Estimates for ideal, clean interfaces

Formula & Method & Remark & Result \\
\hline
interface between Cu(111) and C-terminated Ti$_{3}$AlC(111) & estimated r2SCAN+rVV10 & this method has passed no lab check, and failed one on pairs that react & reversible work per unit area to separate the interface into two free surfaces 3.35 J/m^2 \\
RuSi(110) covered by Co$_{2}$B(101) & estimated r2SCAN+rVV10 & this method failed a lab check: work of separation & work per unit area to separate the interface into two free surfaces 4.61 J/m^2 \\
Ni$_{2}$Si(100) covered by Sr$_{3}$SnO(110) & estimated r2SCAN+rVV10 & - & work per unit area to separate the interface into two free surfaces 1.84 J/m^2 \\
InGaO$_{3}$(0001) covered by PtCoO$_{2}$(0001) & estimated r2SCAN+rVV10 & this method failed a lab check: work of separation & work per unit area to separate the interface into two free surfaces 2.29 J/m^2 \\
Pm-3m VIr3(100) on P63/mmc MoS2(0001) & estimated r2SCAN+rVV10 & this method failed a lab check: work of separation & work per unit area to separate the interface into two free surfaces 2.18 J/m^2 \\
PdCoO$_{2}$(01$\bar{1}$2) covered by LiPb(11$\bar{2}$0) & estimated r2SCAN+rVV10 & - & work per unit area to separate the interface into two free surfaces 1.99 J/m^2 \\
Nb$_{3}$Te(111) covered by SrSn$_{2}$As$_{2}$(0001) & estimated r2SCAN+rVV10 & - & work per unit area to separate the interface into two free surfaces 2.14 J/m^2 \\
P4/mmm PdHg(110) on Fm-3m Li2S(110) & estimated r2SCAN+rVV10 & this method failed a lab check: work of separation & work per unit area to separate the interface into two free surfaces 0.66 J/m^2 \\
P63/mmc LiO(0001) on Fddd Ag2SeO4(001) & estimated r2SCAN+rVV10 & - & work per unit area to separate the interface into two free surfaces 0.81 J/m^2 \\
Pnma CoB(001) on Pnma SrCaGe(100) & estimated r2SCAN+rVV10 & this method failed a lab check: work of separation & work per unit area to separate the interface into two free surfaces 2 J/m^2 \\
Cr$_{2}$O$_{3}$(01$\bar{1}$2) covered by MgPdF$_{6}$(01$\bar{1}$2) & estimated r2SCAN+rVV10 & - & work per unit area to separate the interface into two free surfaces 0.91 J/m^2 \\
HoHg(110) covered by Pt$_{2}$Te$_{3}$(0001) & estimated r2SCAN+rVV10 & - & work per unit area to separate the interface into two free surfaces 1.47 J/m^2 \\
Ba$_{2}$Nb$_{5}$O$_{9}$(001) covered by CoB(001) & estimated r2SCAN+rVV10 & - & work per unit area to separate the interface into two free surfaces 1.96 J/m^2 \\
TiSi$_{2}$(111) (Fddd) covered by TiSe(10$\bar{1}$0) & estimated r2SCAN+rVV10 & - & work per unit area to separate the interface into two free surfaces 1.63 J/m^2 \\
TiCoSb(110) covered by CuAlTe$_{2}$(110) & estimated r2SCAN+rVV10 & - & work per unit area to separate the interface into two free surfaces 2.03 J/m^2 \\
Sc$_{5}$Si$_{3}$(0001) covered by TaSi$_{2}$(0001) & estimated r2SCAN+rVV10 & - & work per unit area to separate the interface into two free surfaces 3.19 J/m^2 \\
Bi$_{2}$Se$_{3}$(0001) covered by Ti$_{5}$Te$_{4}$(100) & estimated r2SCAN+rVV10 & this method failed a lab check: work of separation & work per unit area to separate the interface into two free surfaces 0.26 J/m^2 \\
HfW$_{2}$(100) covered by Li(100) & estimated r2SCAN+rVV10 & - & work per unit area to separate the interface into two free surfaces 2.49 J/m^2 \\
CuBr(100) covered by BaSnO$_{3}$(110) & estimated r2SCAN+rVV10 & - & work per unit area to separate the interface into two free surfaces 0.87 J/m^2 \\
NiSi$_{2}$(111) covered by YSi(111) & estimated r2SCAN+rVV10 & - & work per unit area to separate the interface into two free surfaces 2.15 J/m^2 \\
RbNdSe$_{2}$(0001) covered by WC(11$\bar{2}$0) & estimated r2SCAN+rVV10 & this method failed a lab check: work of separation & work per unit area to separate the interface into two free surfaces 0.43 J/m^2 \\
interface between Cd(0001) and B-terminated TiB$_{2}$(0001) & estimated r2SCAN+rVV10 & this method has passed no lab check, and failed one on pairs that react & reversible work per unit area to separate the interface into two free surfaces 2.11 J/m^2 \\
FeP$_{2}$(101) covered by Sr$_{3}$Ti$_{2}$O$_{7}$(001) & estimated r2SCAN+rVV10 & - & work per unit area to separate the interface into two free surfaces 1.17 J/m^2 \\
P63/mmc Zr(0001) on P-6m2 GaSe(0001) & estimated r2SCAN+rVV10 & this method failed a lab check: work of separation & work per unit area to separate the interface into two free surfaces 1.35 J/m^2 \\